Estimates from a network trained on simulations for possibly hypothetical materials (not first-principles results):

According to ML-r2SCAN, a (103) slab of MoPtO₄ [I4̄] has a valence band maximum below the vacuum level of 6.5 eV.
At the ML-r2SCAN+rVV10 with HSE06 band edges level, N on Se's site in SbPSe3S [P-1] (remark: further charges may be stable) shows an acceptor level (-1/0) above Ev of 0.3 eV.
According to ML-DD-RSH-CAM, a N substitutional on O (N_O) in SrZn₂TeO₆ [R3̄] (remark: further charges may be stable) has an acceptor level (-1/0) above Ev of 3.9 eV.
At the ML-r2SCAN level, Ti₅CN₃ [R3̄m] shows a formation energy per atom of -1.6 eV per atom.
According to ML-r2SCAN, an isolated Ca impurity in bcc V has an E_sol relative to the pure solute element of 3.4 eV.
According to ML-GW (G0W0@r2SCAN), SnHgAg₂S₄ [C2] has a predicted energy band gap of 1.0 eV.
At the ML-r2SCAN level, ordered Nb₀.₅Ta₁.₅Mo [Imma] shows a formation energy per atom of -0.1 eV per atom.
At the ML-r2SCAN level, Al₅ZnLa₆ [Cmmm] shows a B0 of 51 GPa.